According to ML-r2SCAN+rVV10 with HSE06 band edges, LuAlO3(11-20) (R-3c) with a NiS(02-21) (R3m) overlayer (remark: this method failed a lab check) has an n-type barrier height of 3.76 eV.

At the ML-r2SCAN+rVV10 with HSE06 band edges level, CdZnTe2(100) (P-4m2) [zincblende (110)] with an ErAs(100) (Fm-3m) overlayer (remark: this method failed a lab check; 4f levels left out) shows an n-type barrier height of 0.87 eV.

According to ML-r2SCAN+rVV10 with HSE06 band edges, SrS(100) (Fm-3m) with a Cs(111) (Im-3m) overlayer, fit 2 (remark: this method failed a lab check) has an n-type barrier height of 0.09 eV.

At the ML-r2SCAN+rVV10 with HSE06 band edges level, RbF(100) (Fm-3m) with a TaN(11-20) (P-62m) overlayer (remark: this method failed a lab check) shows an n-type barrier height of 4.97 eV.

At the ML-r2SCAN+rVV10 with HSE06 band edges level, SnO(001) (P4/nmm) with a Ho(0001) (P6_3/mmc) overlayer (remark: this method failed a lab check; 4f levels left out) shows an n-type barrier height of -0.15 eV.

At the ML-r2SCAN+rVV10 with HSE06 band edges level, C2/m CuAl(001) on F-43m SiC(110) (remark: this method failed a lab check) shows an n-type barrier height of 0.64 eV.

At the ML-r2SCAN+rVV10 with HSE06 band edges level, Fm-3m TiN(100) on P-6m2 GaSe(0001) (remark: this method failed a lab check) shows an n-type barrier height of 0.00 eV.

According to ML-r2SCAN+rVV10 with HSE06 band edges, Pr2O2Te(101) (I4/mmm) with an Al(111) (Fm-3m) overlayer (remark: this method failed a lab check; 4f levels left out) has an n-type barrier height of 1.33 eV.

At the ML-r2SCAN+rVV10 with HSE06 band edges level, SrO(10-10) (P6_3mc) with a V2AlC(0001) (P6_3/mmc) overlayer (remark: this method failed a lab check) shows an n-type barrier height of 0.72 eV.

According to ML-r2SCAN+rVV10 with HSE06 band edges, SnSb2Te4(0001) (R-3m) with a CoGe2(110) (Cmce) overlayer (remark: this method failed a lab check) has an n-type barrier height of 0.03 eV.

At the ML-r2SCAN+rVV10 with HSE06 band edges level, Pm-3m Pd3Sn(110) on Ima2 Ba2In2O5(100) (remark: this method failed a lab check) shows an n-type barrier height of 1.19 eV.

According to ML-r2SCAN+rVV10 with HSE06 band edges, 4H SiC(0001)A with a TiSe2(0001) (P-3m1) overlayer (remark: this method failed a lab check) has an n-type barrier height of 1.21 eV.

According to ML-r2SCAN+rVV10 with HSE06 band edges, AlInN2(010) (Pmc2_1) [wurtzite (10-10)] with a Pd7Se2(001) (P2_1/c) overlayer (remark: this method failed a lab check) has an n-type barrier height of 1.13 eV.

At the ML-r2SCAN+rVV10 with HSE06 band edges level, Sr3P2O8(0001) (R-3m) with a Ni3Sn4(100) (C2/m) overlayer (remark: this method failed a lab check) shows an n-type barrier height of 3.85 eV.

According to ML-r2SCAN+rVV10 with HSE06 band edges, ScF3(010) (Pnma) with an AuZn(110) (Pm-3m) overlayer (remark: this method failed a lab check) has an n-type barrier height of 2.31 eV.

At the ML-r2SCAN+rVV10 with HSE06 band edges level, TiO2(100) (P4_2/mnm) with a PaAs2(001) (P4/nmm) overlayer (remark: this method failed a lab check) shows an n-type barrier height of 0.47 eV.